## Hf8MnV6GaFe2 (space group Immm, No. 71)
ML-r2SCAN results
Q_LSP (−ε′/ε″) at 633 nm: 0.01

## PbIrBr6 (space group C2/m)
ML-r²SCAN+rVV10 results
Q_LSP (−ε′/ε″) at 633 nm: 0.02

## Y2Cu7Al12 (space group P-3, No. 147)
ML-r2SCAN results
Q_LSP (−ε′/ε″) at 633 nm: 0.25

## La35NbAl7FeTe15 (space group I4/mmm, No. 139)
ML-r²SCAN+rVV10 results
Q_LSP (−ε′/ε″) at 633 nm: 0.20